Estimated by a model fitted to DFT

We ran surrogate HSE06 on the (F_i–C_Al) defect complex in alpha-Al2O3 and found that its complex binding energy (positive if bound) for (C_Al-F_i)^0 formed from C_Al^1+ + F_i^1- is 1.89 eV.

We ran ML-predicted HSE06 on Re on Si's site next to Zn on Si's site in α-quartz SiO2 in P3221 and found that its complex binding energy (positive if bound) for (Re_Si-Zn_Si)^0 formed from Re_Si^1+ + Zn_Si^1- is 2.79 eV.